# Neural-network predictions for materials that may not exist

Formula; Space group; Functional; Result
Lu2IrO5 (lutetium iridium oxide); Fmmm; ML-DFT-r2SCAN; F_vib(1000 K) -244 meV per atom
intermetallic Mo7Pt8Rh17; Ama2; ML-DFT-r2SCAN; fraction of incident sunlight absorbed by an opaque specimen 28.9 %
PdScAsO6; P-31c; ML-DFT-r2SCAN; Pugh's ratio B/G 1.95
Ti3AlC2 (0001) with a LaRh (010) overlayer; -; ML-r2SCAN+rVV10; contact potential difference (CPD) -2.00 eV